These calculated values have been blurred a little, so none is exact.

Note that the approximate DFT-HSE06 migration barrier (in all three dimensions) for Br diffusing interstitially in As1 Ga1 (+1 charge state) is 0.92 eV.
Question: For vacancy-mediated Au diffusion on the Ti sublattice in N1 Ti1, what is the migration barrier (in all three dimensions) in approximate DFT-r2SCAN? Answer: about 3.75 eV.
In the approximate DFT-r2SCAN description of Sn diffusing interstitially in Ge1 O2 (P3121, no. 152, α-quartz, +2 charge state), the migration barrier (along [0 0 1]) is about 0.22 eV.
Next is Zn diffusing interstitially in B1 N1 (F-43m, no. 216, zinc-blende, +2 charge state), where approximate DFT-r2SCAN puts the migration barrier (in all three dimensions) at about 1.77 eV.
The migration barrier (along [0 0 1]) obtained with approximate DFT-r2SCAN for Al diffusing interstitially in N2 O1 Si2 (Cmc21, no. 36, orthorhombic, +1 charge state) is about 0.89 eV.
Note that the approximate DFT-HSE06 migration barrier (in all three dimensions) for O migration by the interstitial mechanism in SiC (F-43m, 3C, charge 0) (remark: r2SCAN's barrier changed by +0.33 eV from the smaller supercell to the larger, so it may not be converged in the cell's size) is about 2.72 eV.
